Q: What does ML-DFT-r2SCAN give for ScBiO3 [R-3]?
A: The vibrational free energy F_vib at T = 298 K is 22 meV atom⁻¹.

Q: What does ML-r2SCAN+rVV10 give for BiCsS2 [R-3m]?
A: The vibrational free energy F_vib at T = 298 K is -52 meV atom⁻¹.

Task: estimate the ML-DFT-r2SCAN result for NaAlH4 [Pnma].
Answer: vibrational free energy F_vib at T = 298 K 111 meV atom⁻¹

Q: What does ML-r2SCAN+rVV10 give for BeLiAs [P4/nmm]?
A: The vibrational free energy F_vib at T = 298 K is 22 meV atom⁻¹.

Task: estimate the ML-DFT-r2SCAN result for VZnO3F [P-1].
Answer: vibrational free energy F_vib at T = 298 K 39 meV atom⁻¹

Q: What does ML-r2SCAN+rVV10 give for Ir10H6Cl6N2Mg [P-4b2]?
A: The vibrational free energy F_vib at T = 298 K is 52 meV atom⁻¹.

Q: What does ML-r2SCAN+U give for TiCl2F [Immm]?
A: The vibrational free energy F_vib at T = 298 K is -3 meV atom⁻¹.

Q: What does ML-r2SCAN+U give for MgCsF3 [C2/m]?
A: The vibrational free energy F_vib at T = 298 K is 0 meV atom⁻¹.